crystal & symmetry & functional & lattice vibrational free energy at 1000 K [meV/atom] \\
\hline
Sc$_9$BiAuC$_5$ & No. 221 & ML-r²SCAN & -280 \\